Surrogate-model predictions

| crystal | method | remark | work per unit area to separate the interface into two free surfaces [J/m²] |
|---|---|---|---|
| cubic YbIn(100)/cubic SrS(100) | surrogate r2SCAN+rVV10 | this method failed a lab check: work of separation | 0.7 |